Machine-learning estimates, not calculations

Crystal  Method  Remark  Ideal work of separation [J m⁻²]
tetragonal ScVO<sub>4</sub>(100)/trigonal Pr<sub>2</sub>O<sub>3</sub>(0001)  ML-estimated r2SCAN+rVV10  -  1.34
cubic SrS(100)/tetragonal SnO<sub>2</sub>(110)  ML-estimated r2SCAN+rVV10  -  1
cubic LiZn(110)/rhombohedral Ni<sub>3</sub>Se<sub>2</sub>(10-11)  ML-estimated r2SCAN+rVV10  -  1.55
R-3m PtCoO2(01-12) on Pm-3m BaSnO3(110)  ML-estimated r2SCAN+rVV10  this method failed a lab check: work of separation  1.29
CsCl-type ErMg(111)/cubic BaS(100)  ML-estimated r2SCAN+rVV10  this method failed a lab check: work of separation  1.02
trigonal SiTe<sub>2</sub>(0001)/hexagonal NdGa<sub>2</sub>(10-11)  ML-estimated r2SCAN+rVV10  -  1.29
P42/mnm CoGa3(111) on Pmmn Cu3Al(100)  ML-estimated r2SCAN+rVV10  -  2.36
orthorhombic ScSi(010)/CsCl-type YAg(110)  ML-estimated r2SCAN+rVV10  -  1.94